Compound; Functional; Remark; Separation work [J m⁻²]
film of Re(0001) [P6_3/mmc] on Si(111) [Fd-3m]; ML-r2SCAN+rVV10; this method failed a lab check; 3.80
film of CaO2H2(0001) [P-3m1] on V2Se9(110) [C2/c]; ML-r2SCAN+rVV10; this method failed a lab check; 0.17
film of Nb(110) [Im-3m] on CaMoO4(001) [I4_1/a]; ML-r2SCAN+rVV10; this method failed a lab check; 2.24
film of KZnF3(100) [Pm-3m] on Ag2SeO4(011) [Fddd]; ML-r2SCAN+rVV10; this method failed a lab check; 0.77
film of Sr2PdO3(001) [Immm] on LaAlO3(110) [Pm-3m]; ML-r2SCAN+rVV10; this method failed a lab check; 0.79
Pnma HfSi(001) on Fm-3m CaO(100); ML-r2SCAN+rVV10; this method failed a lab check; 1.10
film of TiGe2(001) [Fddd] on CaO(100) [Fm-3m]; ML-r2SCAN+rVV10; this method failed a lab check; 0.84
film of TaSi2(0001) [P6_422] on ScNiSb(110) [F-43m]; ML-r2SCAN+rVV10; this method failed a lab check; 2.92